Estimates for ideal, clean interfaces

According to estimated r²SCAN+rVV10, I4/m CsAgO(110) on P-3m1 MgCl2(0001) has a W_sep of 0.22 J/m2. According to estimated r²SCAN+rVV10, Cmcm NiB(010) on F-43m ZnSe(110) (remark: this method failed a lab check: work of separation) has a W_sep of 0.78 J/m2. At the estimated r²SCAN+rVV10 level, β-BeO2H2(001) covered by trirutile MgSb2O6(100) shows a W_sep of 1.57 J/m2. At the estimated r²SCAN+rVV10 level, F-43m BN(110) on P-3m1 ZrS2(0001) shows a W_sep of 0.3 J/m2. According to estimated r²SCAN+rVV10, cubic Cs2TeCl6(111) covered by trigonal SrMg2N2(0001) has a W_sep of 0.39 J/m2. According to estimated r²SCAN+rVV10, rhombohedral Bi(01-12) covered by B2 PrHg(110) has a W_sep of 1.43 J/m2. According to estimated r²SCAN+rVV10, Fd-3m LaPt2(110) on Fd-3m YRh2(110) has a W_sep of 4.08 J/m2. According to estimated r²SCAN+rVV10, C11b TaNi2(001) covered by C49 HfGe2(010) has a W_sep of 3.66 J/m2. At the estimated r²SCAN+rVV10 level, cubic SrS(100) covered by cubic CsBr(100) shows a W_sep of 0.29 J/m2. At the estimated r²SCAN+rVV10 level, cubic MgPd(110) covered by GdFeO3-type SrRuO3(100) shows a W_sep of 2.14 J/m2. At the estimated r²SCAN+rVV10 level, cubic perovskite KMgH3(110) covered by cubic LaSe(100) (remark: this method failed a lab check: work of separation) shows a W_sep of 0.79 J/m2. At the estimated r²SCAN+rVV10 level, Fddd TiGe2(010) on P63/mmc Cd(0001) shows a W_sep of 1.37 J/m2.